Surrogate-model predictions

At the estimated DFT-HSE06 level, a complex of a Cl-for-O substitution and a Ga-for-O substitution (Cl_O–Ga_O) in α-Al2O3 [No. 167] shows an association energy (Cl_O^+ + Ga_O^5+ -> (Cl_O–Ga_O)^6+, positive = bound) of -1.32 eV.
At the ML-estimated DFT-HSE06 level, a complex of a vacancy on the O sublattice and Mn at an interstitial site (V_O–Mn_i) in baddeleyite-type HfO2 shows an association energy (V_O^2+ + Mn_i^+ -> (V_O–Mn_i)^3+, positive = bound) of 0.43 eV.
According to ML-estimated DFT-HSE06, a complex of a Mg-for-B substitution and C at an interstitial site (Mg_B–C_i) in zinc-blende BN has an association energy (Mg_B^- + C_i^2+ -> (Mg_B–C_i)^+, positive = bound) of 2.63 eV.
At the ML-DFT-HSE06 level, a complex of an In-for-Hf substitution and Fe at an interstitial site (In_Hf–Fe_i) in ordered Hf0.5Zr0.5O2 [No. 7] (chemically ordered alloy) shows an association energy (neutral defects, positive = bound) of 3.39 eV.
According to ML-estimated DFT-HSE06, a vacancy of O next to interstitial F in alpha-quartz SiO2 [P3221] has an association energy (V_O^2+ + F_i^- -> (V_O–F_i)^+, positive = bound) of 4.79 eV.